Estimates for ideal, clean interfaces

Im-3m Mo(110) on Pm-3m CsPbCl3(110); ML-estimated r2SCAN+rVV10 (remark: this method failed a lab check: work of separation); work of separation: 1.2 J/m²
Pnma platinum monogermanide (001)/Pnma dinickel germanide (100) interface; ML-estimated r2SCAN+rVV10; work of separation: 2.24 J/m²
Fd3̄m carbon(100)/I4₁/a CaZnF₄(001) interface; ML-estimated r2SCAN+rVV10; work of separation: 0.4 J/m²
P3̄m1 discandium carbide (0001)/Cmcm scandium monosilicide (111) interface; ML-estimated r2SCAN+rVV10; work of separation: 2.33 J/m²
P42/nmc Nb4O5(100) on P63/mcm Hf5Ge3(10-10); ML-estimated r2SCAN+rVV10; work of separation: 3.63 J/m²
R3̄m arsenic(0001)/Cmcm zirconium digermanide (001) interface; ML-estimated r2SCAN+rVV10; work of separation: 0.79 J/m²
Pm3̄n tungsten(110)/I4/mcm diiron boride (001) interface; ML-estimated r2SCAN+rVV10; work of separation: 5.2 J/m²
Pm-3n V3Ge(100) on R-3 MgPSe3(0001); ML-estimated r2SCAN+rVV10 (remark: this method failed a lab check: work of separation); work of separation: 2.29 J/m²
Pnma SrH2(100) on Cmcm BaZnOS(011); ML-estimated r2SCAN+rVV10; work of separation: 0.82 J/m²
Fm3̄m copper(110)/C2/c calcium dialuminate (100) interface; ML-estimated r2SCAN+rVV10 (remark: this method failed a lab check: work of separation); work of separation: 0.86 J/m²
Pm-3m LaCd(100) on I4/mmm Ba2ZrS4(001); ML-estimated r2SCAN+rVV10 (remark: this method failed a lab check: work of separation); work of separation: 1.13 J/m²
Fd3̄m LuIr₂(111)/Fddd titanium digermanide (010) interface; ML-estimated r2SCAN+rVV10; work of separation: 3.87 J/m²
P3̄m1 SrMg₂Bi₂(101̄1)/Pnma tin selenide (100) interface; ML-estimated r2SCAN+rVV10; work of separation: 0.47 J/m²
P3̄1m ditantalum nitride (112̄1̄)/P3̄m1 palladium ditelluride (0001) interface; ML-estimated r2SCAN+rVV10; work of separation: 2.16 J/m²
Fm3̄m iridium(111)/P6₃/mmc Pt₂Si₃(101̄0) interface; ML-estimated r2SCAN+rVV10; work of separation: 3.57 J/m²
Fm3̄m lanthanum monosulfide (100)/Fm3̄m calcium oxide (100) interface; ML-estimated r2SCAN+rVV10 (remark: this method failed a lab check: work of separation); work of separation: 0.6 J/m²
I41md NbAs(001) on R-3c Fe2O3(10-11); ML-estimated r2SCAN+rVV10 (remark: this method failed a lab check: work of separation); work of separation: 3.57 J/m²
Pm3̄n tungsten(100)/Pm3̄m cesium lead chloride (100) interface; ML-estimated r2SCAN+rVV10 (remark: this method failed a lab check: work of separation); work of separation: 1.49 J/m²
P63/mmc TaS2(0001) on I-42m Zr3GeO8(101); ML-estimated r2SCAN+rVV10 (remark: this method failed a lab check: work of separation); work of separation: 0.51 J/m²
Cmcm zirconium monosilicide (001)/Pm3̄m Sc₃InN(110) interface; ML-estimated r2SCAN+rVV10; work of separation: 2.09 J/m²
Pmmn ruthenium diboride (001)/Fm3̄m niobium carbide (100) interface; ML-estimated r2SCAN+rVV10; work of separation: 2.47 J/m²
Pm3̄m CuAu₃(100)/I4/mcm dihafnium silicide (211) interface; ML-estimated r2SCAN+rVV10; work of separation: 3.59 J/m²
Cmcm BaPd(111)/P6₃/mmc lutetium(0001) interface; ML-estimated r2SCAN+rVV10; work of separation: 2.12 J/m²
P63mc InN(0001)A on F-43m BAs(111)B; ML-estimated r2SCAN+rVV10; work of separation: 4.45 J/m²